ML-DFT-r2SCAN gives crystalline Nb3Ca/amorphous Al2O3 (remark: a learned potential made the glass; this method failed a lab check) an effective work function of the metal on the dielectric of 3.40 eV. ML-DFT-r2SCAN gives largely disordered Co3Y/amorphous HfO2, with 2 interfacial O atoms per nm² (remark: a learned potential made the glass; this method failed a lab check) an effective work function of the metal on the dielectric of 3.71 eV. ML-DFT-r2SCAN predicts that crystalline Hf3TiMg4/amorphous HfSiO4 (remark: a learned potential made the glass; this method failed a lab check) has an effective work function of the metal on the dielectric of 3.76 eV. ML-DFT-r2SCAN gives Mg3Ti/amorphous HfO2 (remark: a learned potential made the glass; this method failed a lab check) an effective work function of the metal on the dielectric of 3.30 eV. ML-DFT-r2SCAN gives crystalline W3Ru on amorphous ZrO2 (remark: a learned potential made the glass; this method failed a lab check) an effective work function of the metal on the dielectric of 4.12 eV. ML-DFT-r2SCAN predicts that Ru3Pd/amorphous SiO2 (remark: a learned potential made the glass; this method failed a lab check) has an effective work function of the metal on the dielectric of 4.45 eV. ML-DFT-r2SCAN gives W3Cr on amorphous ZrO2 (remark: a learned potential made the glass; this method failed a lab check) an effective work function of the metal on the dielectric of 4.04 eV. ML-DFT-r2SCAN gives Ti3Tl/amorphous ZrO2 (remark: a learned potential made the glass; this method failed a lab check) an effective work function of the metal on the dielectric of 3.79 eV. ML-DFT-r2SCAN predicts that largely disordered LaTc/amorphous ZrO2 (remark: a learned potential made the glass; this method failed a lab check) has an effective work function of the metal on the dielectric of 3.47 eV. ML-DFT-r2SCAN predicts that NbSb on amorphous HfO2 (remark: a learned potential made the glass; this method failed a lab check) has an effective work function of the metal on the dielectric of 4.43 eV. ML-DFT-r2SCAN predicts that Si3Ti/amorphous HfO2 (remark: a learned potential made the glass; this method failed a lab check) has an effective work function of the metal on the dielectric of 3.80 eV. ML-DFT-r2SCAN predicts that TlW/amorphous HfO2 (remark: a learned potential made the glass; this method failed a lab check) has an effective work function of the metal on the dielectric of 3.99 eV.